Calculated results with some random noise added

Si<sub>Hf</sub>–W<sub>Hf</sub> in monoclinic hafnium dioxide (P2<sub>1</sub>/c) was studied in approximate HSE06, where its (0/−1) CTL below the CBM equals 0.74 eV.
Mo<sub>In</sub>–V<sub>In</sub> in bixbyite indium sesquioxide was studied in approximate HSE06, where its pair binding energy for neutral defects (energy released on pairing) equals 4.06 eV.
Within approximate HSE06, C<sub>O</sub>–Mg<sub>Ga</sub> in beta-gallia (remark: C_O–Mg_Ga(+5) has rearranged away from the named sites; C_O–Mg_Ga(+5) may not be converged; the host may rearrange around C_O–Mg_Ga(+5)) is found to have a pair binding energy for E<sub>F</sub> at midgap (energy released on pairing) of 1.27 eV.
Within approximate HSE06, Ge migration by the interstitial mechanism in InP (F-43m) (zinc-blende, charge +2) is found to have a migration barrier in all three dimensions of 1.36 eV.
Y<sub>Zr</sub>–H<sub>i</sub> in hafnium zirconate (Pc) (chemically ordered alloy) was studied in approximate HSE06, where its (0/−2) CTL above the VBM equals 3.97 eV.
Sn<sub>Si</sub>–Cu<sub>i</sub> in elemental silicon was studied in approximate HSE06, where its pair binding energy for Sn<sub>Si</sub><sup>0</sup> + Cu<sub>i</sub><sup>0</sup> -> (Sn<sub>Si</sub>-Cu<sub>i</sub>)<sup>0</sup> (energy released on pairing) equals -0.12 eV.
Mg on Al's site next to a vacancy of La in rhombohedral LaAlO3 (R-3c) was studied in approximate HSE06, where its (−3/−4) CTL above the VBM equals 1.09 eV.
S<sub>N</sub>–V<sub>N</sub> in aluminium nitride was studied in approximate HSE06, where its (+3/+2) CTL above the VBM equals 0.1 eV.